Machine-learning estimates, not calculations

* cubic YZn(100)/cubic Cu3Au(100) interface: surrogate r2SCAN+rVV10 work of separation per unit area 3.71 J m⁻²
* hexagonal Co(10-10)/rhombohedral AgScO2(01-12) interface: surrogate r2SCAN+rVV10 (remark: this method failed a lab check: work of separation) work of separation per unit area 1.52 J m⁻²
* CsCl-type HoRh(110)/cubic ZrC(100) interface: surrogate r2SCAN+rVV10 work of separation per unit area 2.52 J m⁻²
* Fm-3m PbTe(100) on R-3m NaTmS2(0001): surrogate r2SCAN+rVV10 work of separation per unit area 0.39 J m⁻²
* γ-Ni(111)/orthorhombic Ba2ZnSb2(110) interface: surrogate r2SCAN+rVV10 (remark: this method failed a lab check: work of separation) work of separation per unit area 1.25 J m⁻²
* Cmcm YGe(010) on Pm-3n V3Sb(110): surrogate r2SCAN+rVV10 work of separation per unit area 3.44 J m⁻²
* cubic AuZn(111)/CsCl-type TiRe(100) interface: surrogate r2SCAN+rVV10 work of separation per unit area 3.54 J m⁻²
* orthorhombic Ni2Si(100)/tetragonal PdHg(101) interface: surrogate r2SCAN+rVV10 work of separation per unit area 2.52 J m⁻²
* P63/mcm Ti5Si3(10-11) on Pm-3m LaZn(110): surrogate r2SCAN+rVV10 work of separation per unit area 2.57 J m⁻²
* layered LiNbO2(0001)/hexagonal GaN(11-20) interface: surrogate r2SCAN+rVV10 work of separation per unit area 1.36 J m⁻²
* C2/m SrBi2O4(100) on P3121 GeO2(10-11): surrogate r2SCAN+rVV10 work of separation per unit area 0.45 J m⁻²
* Tl(0001) coating on NbC(110) (rock salt type): surrogate r2SCAN+rVV10 (remark: this method has passed no lab check, and failed one on pairs that react) interface separation energy 1.81 J m⁻²
* P63/mmc Ti2GaN(0001) on Pnma Fe3C(010): surrogate r2SCAN+rVV10 work of separation per unit area 4.9 J m⁻²
* P4/mmm CoPt(100) on Cmce KO(111): surrogate r2SCAN+rVV10 (remark: this method failed a lab check: work of separation) work of separation per unit area 0.65 J m⁻²
* AlB2-type YbSi2(11-21)/fcc Cu(100) interface: surrogate r2SCAN+rVV10 work of separation per unit area 2.52 J m⁻²
* 3C-Ag(111)/hexagonal Si3N4(0001) interface: surrogate r2SCAN+rVV10 (remark: this method failed a lab check: work of separation) work of separation per unit area 1.45 J m⁻²
* tetragonal SrMoO4(001)/orthorhombic AlInN2(010) [wurtzite (10-10)] interface: surrogate r2SCAN+rVV10 work of separation per unit area 0.91 J m⁻²
* AlB2-type ThNi2(10-10)/hexagonal WC(10-10) interface: surrogate r2SCAN+rVV10 work of separation per unit area 4.52 J m⁻²
* Pm-3m HoTl(100) on Fm-3m YB12(111): surrogate r2SCAN+rVV10 work of separation per unit area 3.92 J m⁻²
* orthorhombic FeAl6(100)/tetragonal CrO2(100) interface: surrogate r2SCAN+rVV10 work of separation per unit area 2.45 J m⁻²
* m-LaVO4(001)/rhombohedral SrZrN2(10-14) interface: surrogate r2SCAN+rVV10 work of separation per unit area 1.07 J m⁻²
* rock-salt NbN(100)/orthorhombic RuSb2(010) interface: surrogate r2SCAN+rVV10 (remark: this method failed a lab check: work of separation) work of separation per unit area 1.5 J m⁻²
* R-3m Bi2GeTe4(0001) on Pnma LaGaO3(110): surrogate r2SCAN+rVV10 work of separation per unit area 0.26 J m⁻²
* TiAl(101) coating on Mo2C(111) (ζ-Fe2N type): surrogate r2SCAN+rVV10 (remark: this method has passed no lab check, and failed one on pairs that react) interface separation energy 3.78 J m⁻²